All values below are estimates from a machine-learned model of what the named method would give, not calculations or measurements. Some random noise has been added.

In this work, the segregation energy per atom (most stable interface position minus a position inside the semiconductor) for a single Zr interstitial at the Si(111) face beneath a layer of Y₂In (relaxed from COD 1539401) (remark: an idealized interface) at the ML-r2SCAN level is -2.4 eV.
For the Ga(010)/Sr-terminated cubic perovskite-structured SrVO₃(001) junction incorporating 6.9e14 atoms/cm² of H (remark: not checked against measurements), the work of separation (relaxed, with the impurity staying on whichever surface gives the lower energy) at the ML-r2SCAN level of theory is 0.7 J/m2.
As for a cobalt–iron defect pair (Co(Ge)–Fe(Si)) in zincblende SiGe (F-43m, no. 216, an ordered alloy), the binding energy (positive if they attract) (between neutral defects) with ML-HSE06 comes out at 0.5 eV.
The entry for Ti_i-Al_i in anatase TiO2 (I4_1/amd) records the ML-HSE06 E_bind (> 0 is attractive) for neutral pair from neutral constituents as -0.80 eV.
For the Re(0001)/zircon-structured YVO₄(100) boundary decorated with a sheet density of 4.5e14 C atoms per cm² (remark: this method failed a lab check: a work of adhesion's change between two substrates), we find the ML-r2SCAN+rVV10 relaxed adhesion energy (work per area to split the interface, minimized over which surface keeps the impurity) to be 1.05 J/m2.
Going by ML-r2SCAN, the work of separation (relaxed separated slabs minus the joined interface, per unit area, with the impurity on its preferred side) for the Pb(111)/berlinite-structured AlPO₄(101̄2) junction incorporating B at a dose of 8.1e14 cm^-2 (remark: not checked against measurements) should be about 0.10 J/m2.
In the case of the Sn(100)-on-rock salt-structured KCl(001) interface carrying F at a coverage of 1.17 ML (remark: not checked against measurements), the film-substrate work of separation (including relaxation, with the impurity remaining on the surface where it is more stable) from ML-r2SCAN is 0.1 J/m2.
According to ML-r2SCAN, the best-site segregation energy for the Sc_i defect at the interface that Ge(100) forms with Sr (fcc) (remark: an idealized interface) equals -2.37 eV.
The predicted interfacial work of separation (both surfaces relaxed, impurity retained by the one that binds it more strongly) for Bi(0001) in contact with fluorite-structured CoSi₂(110) across an interface containing an amount of C equivalent to 1.29 ML (remark: this method has passed no lab check, and failed one on pairs that react), using ML-r2SCAN+rVV10, is about 0.4 J/m2.
In this work, the binding energy (positive if they attract) (between neutral defects) for an O monovacancy adjacent to a Na interstitial defect in o-hafnium dioxide (No. 29) at the ML-HSE06 level is 1.59 eV.
At the ML-r2SCAN level, the interface segregation energy (referenced to the dopant inside the semiconductor, negative if the best interface site attracts it) for Ga₀.₇La₀.₃O₁.₅ on Si(100) with an extra Ni atom between lattice sites at the interface (remark: an idealized interface; a learned potential made the glass) is about -0.4 eV.
The entry for the Mn interstitial at the interface of Pt₂Ge on Ge(111) (remark: an idealized interface) records the ML-r2SCAN segregation energy (final minus initial energy as the dopant leaves the semiconductor interior for the best interface site) as -2.5 eV.
With exchange and correlation described by ML-HSE06, the capture energy (drop in energy on adding one neutral interstitial to the neutral cluster) for the defect in Si-I made by adding an extra Zn atom between lattice sites to the vacancy-centred Se2V cluster is 3.70 eV.
As for the Cr_i defect at the interface of Nb₃Sn (relaxed from COD 1523423) on Si(100) (remark: an idealized interface), the interfacial dopant segregation energy with ML-r2SCAN comes out at -2.87 eV.
The ML-HSE06 functional places the full dissociation energy (cost of separating the cluster into a vacancy and individual dopants, all neutral) for a vacancy decorated with one Sn and one B on adjacent substitutional sites in silicon at 2.06 eV.
